Within an ML model of an optimally tuned hybrid with spin-orbit coupling, MoN2 (P-6m2, #187) is found to have a predicted energy gap of 1.2 eV. Within ML-r2SCAN, the (0001) surface plane of Ni2Al3 (P-3m1, #164) is found to have an E_surf of 2.0 J m-2.